Surrogate-model predictions

[ML-estimated HSE06] hexagonal La2O3 (space group P-3m1), Mg on La's site next to interstitial F: Eb (positive = bound) for Mg_La^{1-} + F_i^{1-} -> (Mg_La–F_i)^{2-} = 0.2 eV
[ML-HSE06] m-HfO2, tungsten–carbon defect pair (W_Hf–C_i) (remark: shallow levels aren't counted): E(5+/4+) - E_VBM = 2.16 eV
[estimated HSE06] ZnTe (space group F-43m, cubic), bromine–copper defect pair (Br_Te–Cu_i): Eb (positive = bound) for Fermi level at the conduction band minimum = 0.73 eV
[surrogate HSE06] ZrSiO4 (space group I41/amd, tetragonal), boron–beryllium defect pair (B_Zr–Be_i): Eb (positive = bound) for neutral pair from neutral constituents = 6.38 eV
[ML-estimated HSE06] Si2N2O (space group Cmc21, orthorhombic), boron–magnesium defect pair (BSi–MgSi) (remark: shallow levels aren't counted): acceptor ionization energy (0/1-) = 1.45 eV
[ML-predicted HSE06] monoclinic ZrO2 (space group P21/c), C on O's site next to interstitial Cu: Eb (positive = bound) for C_O^{2-} + Cu_i^{1+} -> (C_O–Cu_i)^{1-} = 1.57 eV
[ML-HSE06] 4H-SiC, Hf_i diffusion, 2+ charge state: migration barrier = 2.25 eV
[ML-HSE06] low quartz (SiO2), arsenic–beryllium defect pair (AsSi–BeSi) (remark: shallow levels aren't counted): acceptor ionization energy (0/1-) = 2 eV
[ML-predicted HSE06] wurtzite ZnO (space group P63mc, hexagonal), sodium–yttrium defect pair (NaZn–YZn): Eb (positive = bound) for neutral pair from neutral constituents = 3.03 eV
[ML-predicted HSE06] zinc-blende GaP (space group F-43m, cubic), calcium–germanium defect pair (CaGa–GeGa): Eb (positive = bound) for Ca_Ga^{1-} + Ge_Ga^{1+} -> (Ca_Ga–Ge_Ga)^{0} = 0.4 eV
[ML-HSE06] alpha-Al2O3 (space group R-3c), Hf on Al's site next to interstitial Ni (remark: shallow levels aren't counted): E(2-/3-) - E_VBM = 8.02 eV
[ML-HSE06] ordered Hf0.5Zr0.5O2 (space group Pc, monoclinic), boron–germanium defect pair (BHf–GeZr), chemically ordered alloy: Eb (positive = bound) for B_Hf^{3-} + Ge_Zr^{2-} -> (B_Hf–Ge_Zr)^{5-} = -0.19 eV
[ML-predicted HSE06] β-Ga2O3, chlorine–chromium defect pair (Cl_i–Cr_i): Eb (positive = bound) for Cl_i^{1+} + Cr_i^{2+} -> (Cl_i–Cr_i)^{3+} = -0.3 eV
[ML-HSE06] zinc-blende GaAs (space group F-43m, cubic), indium–niobium defect pair (InGa–NbGa): Eb (positive = bound) for In_Ga^{0} + Nb_Ga^{2+} -> (In_Ga–Nb_Ga)^{2+} = 0 eV
[ML-estimated r2SCAN] bulk 2H-WSe2, Fe_i diffusion, neutral charge state: migration barrier = 1.04 eV
[estimated HSE06] ZnSe (space group F-43m), Ge migration by the interstitial mechanism, zinc-blende, charge +4: migration barrier = 1.67 eV
[surrogate HSE06] wurtzite GaN, yttrium–vacancy defect pair (YGa–VN): Eb (positive = bound) for Y_Ga^{0} + V_N^{0} -> (Y_Ga–V_N)^{0} = 0.85 eV
[ML-predicted HSE06] cubic Y2O3 (space group Ia-3), Zn on Y's site next to Zn on Y's site (remark: shallow levels aren't counted): E(1+/0) - E_VBM = 0.88 eV
[ML-HSE06] wurtzite AlN, iron–magnesium defect pair (FeAl–MgAl): Eb (positive = bound) for Fe_Al^{0} + Mg_Al^{0} -> (Fe_Al–Mg_Al)^{0} = 0.5 eV
[estimated HSE06] diamond (C), beryllium–gallium defect pair (BeC–GaC): Eb (positive = bound) for Fermi level in the middle of the gap = 1.86 eV
[surrogate HSE06] diamond cubic Si, silver–boron defect pair (AgSi–BSi): Eb (positive = bound) for Ag_Si^{0} + B_Si^{1-} -> (Ag_Si–B_Si)^{1-} = 0.27 eV
[surrogate HSE06] diamond-cubic Ge, lutetium–zinc defect pair (LuGe–ZnGe) (remark: shallow levels aren't counted): E_CBM - E(0/1-) = 0.58 eV
[estimated HSE06] beta-Si3N4, sulfur–vacancy defect pair (SN–VN): Eb (positive = bound) for neutral pair from neutral constituents = 3.32 eV
[ML-predicted HSE06] bixbyite In2O3 (space group Ia-3, cubic), aluminum–iron defect pair (Al_In–Fe_i) (remark: shallow levels aren't counted): E_CBM - E(3+/2+) = 1.67 eV
[ML-HSE06] wurtzite BeO (space group P63mc), La on Be's site next to Si on Be's site: Eb (positive = bound) for La_Be^{1-} + Si_Be^{2-} -> (La_Be–Si_Be)^{3-} = 2.04 eV